# Values estimated by a neural network for real and hypothetical materials (not first-principles results)

Bi1 Sb1 Se3 (P2_1/m, No. 11), (20-1) face / ML-r²SCAN+rVV10 / specific surface energy 0.22 J/m2
Ba3La2Cu2PtO10 (C2/m), (11-2) surface / ML-r2SCAN / specific surface energy 0.97 J/m2
Ca1 Li2 O14 Re2 Ta2 (Cmcm, No. 63), (100) face / ML-r2SCAN / specific surface energy 0.56 J/m2
Ag1 Cu1 In2 S4 (Pc, No. 7), (11-1) face / ML-r2SCAN / specific surface energy 0.45 J/m2
Ca2 Ge3 Mg1 Rh4 (P-4m2, No. 115), (112) face / ML-r2SCAN / specific surface energy 1.22 J/m2
Ba1 O3 Ta1 (Pnma, No. 62), (001) face / ML-r2SCAN / specific surface energy 1.15 J/m2
Ge1 Sn4 Ti1 Zn1 (I-4m2, No. 119), (105) face / ML-r2SCAN / specific surface energy 0.72 J/m2
As1 Mn1 Ni2 (Fm-3m, No. 225), (111) face / ML-r2SCAN / specific surface energy 1.05 J/m2